Machine-learning estimates for real and hypothetical materials

Ba2Mg9Si2Te3Pb2O26 (C2/m, #12)
functional: ML-r2SCAN + SOC
valence spin splitting coefficient α: 0.0000 eV Å

SrMg2As2 (P-3m1, #164)
functional: ML-r2SCAN + SOC
valence spin splitting coefficient α: 0.0000 eV Å

C9F16O5Hf2 (C2/c, #15)
functional: ML-r2SCAN + SOC
valence spin splitting coefficient α: 0.0000 eV Å

Cs3Cu3Ge4Se10S3 (P2_1/c, #14)
functional: ML-r2SCAN + SOC
valence spin splitting coefficient α: 0.0000 eV Å

silver tetrachloropalladate(II) (P2_1/c, #14)
functional: ML-r2SCAN + SOC
valence spin splitting coefficient α: 0.0000 eV Å

C6H8CdSO (P2_1/c, #14)
functional: ML-r2SCAN + SOC
valence spin splitting coefficient α: 0.0000 eV Å

Ca4O(SeO3)Se2 (Pm, #6)
functional: ML-r2SCAN + SOC
valence spin splitting coefficient α: 0.0942 eV Å

RbCuTiSe2O (Cmcm, #63)
functional: ML-r2SCAN + SOC
valence spin splitting coefficient α: 0.0000 eV Å

CaSb2Rh2Pb3O12 (P2_1/c, #14)
functional: ML-r2SCAN + SOC
valence spin splitting coefficient α: 0.0000 eV Å

ScC2N2I3 (Pmmn, #59)
functional: ML-r2SCAN + SOC
valence spin splitting coefficient α: 0.0000 eV Å

SrYCuS3 (Cmcm)
functional: ML-r2SCAN + SOC
valence spin splitting coefficient α: 0.0000 eV Å

C12H17Cl3O2Pd (P-1)
functional: ML-r2SCAN + SOC
valence spin splitting coefficient α: 0.0000 eV Å

RbSr4LaNb4O16 (Pmc2_1, #26)
functional: ML-r2SCAN + SOC
valence spin splitting coefficient α: 0.0690 eV Å

Rb4PbCl6 (R-3c)
functional: ML-r2SCAN + SOC
valence spin splitting coefficient α: 0.0000 eV Å

CsRb2NaO2 (Pnnm)
functional: ML-r2SCAN + SOC
valence spin splitting coefficient α: 0.0000 eV Å

NiTeO4 (P2, #3)
functional: ML-r2SCAN + SOC
valence spin splitting coefficient α: 0.0894 eV Å

Na2In3Sb3 (Pnma, #62)
functional: ML-r2SCAN + SOC
valence spin splitting coefficient α: 0.0000 eV Å

C12H8Br4N2 (C2/c, #15)
functional: ML-r2SCAN + SOC
valence spin splitting coefficient α: 0.0000 eV Å

CaMgAsH (R-3m)
functional: ML-r2SCAN + SOC
valence spin splitting coefficient α: 0.0000 eV Å

Rh5H12Cl2N4OCa (P-1, #2)
functional: ML-r2SCAN + SOC
valence spin splitting coefficient α: 0.0000 eV Å

N17H11ScO11 (P-1, #2)
functional: ML-r2SCAN + SOC
valence spin splitting coefficient α: 0.0000 eV Å

Sr9Sn3O2 (P-3m1)
functional: ML-r2SCAN + SOC
valence spin splitting coefficient α: 0.0000 eV Å

NaAg2VSe4 (Ama2, #40)
functional: ML-r2SCAN + SOC
valence spin splitting coefficient α: 0.1203 eV Å

K2MgPuO6 (Fm-3m, #225)
functional: ML-r2SCAN + SOC
valence spin splitting coefficient α: 0.0000 eV Å

CsInAs (C2/m)
functional: ML-r2SCAN + SOC
valence spin splitting coefficient α: 0.0000 eV Å

Rb3CdMg2F9 (P-3m1, #164)
functional: ML-r2SCAN + SOC
valence spin splitting coefficient α: 0.0000 eV Å

C8H18ClLiN2O4 (Fdd2, #43)
functional: ML-r2SCAN + SOC
valence spin splitting coefficient α: 0.0679 eV Å

Ba2(Se2O5)(SeO3) (P-1)
functional: ML-r2SCAN + SOC
valence spin splitting coefficient α: 0.0000 eV Å

Tl2Ca2S5 (C2/c, #15)
functional: ML-r2SCAN + SOC
valence spin splitting coefficient α: 0.0000 eV Å

RbKPdTeO5 (P-1, #2)
functional: ML-r2SCAN + SOC
valence spin splitting coefficient α: 0.0000 eV Å

C8H10Cl2N6Zn (C2/c)
functional: ML-r2SCAN + SOC
valence spin splitting coefficient α: 0.0000 eV Å

BaCu2GeS4 (I222, #23)
functional: ML-r2SCAN + SOC
valence spin splitting coefficient α: 0.0726 eV Å